orthorhombic LaZnAl4 (Cmcm) by ML-r²SCAN → stiffness coefficient c11 133 GPa
tetragonal La2Sc2Sn2C (I4/mmm) by ML-r²SCAN → stiffness coefficient c11 158 GPa
RbNi4SbS4 (Pmmn) by ML-r²SCAN → stiffness coefficient c11 85 GPa
cubic Pd2AgGa (Fm-3m) by ML-r²SCAN → stiffness coefficient c11 163 GPa
triclinic BeSb2O2(SeO4)2 (P1) by ML-r²SCAN → stiffness coefficient c11 111 GPa
tetragonal Ni5Sb4 (I4/m) by ML-r²SCAN → stiffness coefficient c11 148 GPa
monoclinic Pt3Ag4 (C2/m) by ML-r²SCAN → stiffness coefficient c11 246 GPa
monoclinic Y2Co2Si2C (C2/m) by ML-r²SCAN → stiffness coefficient c11 250 GPa